A fitted model's guesses for real and hypothetical materials:

Formula & Symmetry & Method & ε″ (interband, 5 eV) \\
\hline
Ba$_{2}$Zn$_{7}$Mg & P$\bar{4}$m2, #115 & ML-r2SCAN & 3.9 \\
Ba$_{2}$Pt$_{3}$AuIn$_{4}$ & P$\bar{4}$m2, #115 & ML-r2SCAN & 5.4 \\
Sc$_{3}$Ni$_{4}$Sn$_{2}$Si$_{2}$ & Immm, #71 & ML-r2SCAN & 9 \\
Hf$_{6}$MoIn & I4/mmm, #139 & ML-r2SCAN & 9 \\